At the ML-r2SCAN+rVV10 level, triclinic C23H40N2O5 (space group P1) (remark: without LO-TO splitting) shows a highest zone-center phonon frequency of 3234 cm-1.

According to ML-SCAN, orthorhombic La3Ga2Sb (space group Cmmm) has an estimated band gap of 0.00 eV.

According to ML-r2SCAN with HSE06's shift, amorphous Ge6Se57Hf37 (remark: a learned potential made the glass; this method failed a lab check) has an estimated Tauc gap of 2.27 eV.

At the ML-r2SCAN level, hexagonal GdRh3B2 (space group P6/mmm) shows a bulk modulus of 222 GPa.

According to ML-r2SCAN+rVV10, tetragonal Ba2Sr3Sc2MnB8S21 (space group P-421m) has a mean lattice thermal conductivity with one isotope of each element at 300 K by the Boltzmann equation in r2SCAN of 1.63 W/(m K).

At the ML-r2SCAN+U level, triclinic Ru2Si7O17 (space group P-1) shows a hole mass of 13.6 m_e.

At the ML-r2SCAN level, glassy Se42As27Ge24P7 (remark: a learned potential made the glass) shows a static dielectric constant of 12.6.

At the ML-r2SCAN level, melt-quenched amorphous Fe81B14Ti5 (remark: a learned potential made the glass) shows a density of 7.27 g/cm³.

According to ML-r2SCAN+rVV10 with HSE06 band edges, Pt(001)/BeO(10−10) has an electron barrier of 6.06 eV.

At the ML-r2SCAN level, amorphous SiO2/HfO2 with an oxide layer of 50% Ag and 50% Dy (remark: a learned potential made the glass; this method failed a lab check; the HfO2 is largely crystalline) shows a threshold shift of -0.835 V.

At the ML-r2SCAN+rVV10 level, glassy B50Ga24H13N13 (ρ = 1.703 g/cm³) (remark: a learned potential made the glass) shows a formation energy of -0.04 eV/atom.

At the ML-r2SCAN with HSE06 band edges level, Y(Na) in monoclinic Na5PaS5 (space group C2/m) (remark: further charges may be stable) shows a transition level above valence band (+1/0) of 2.80 eV.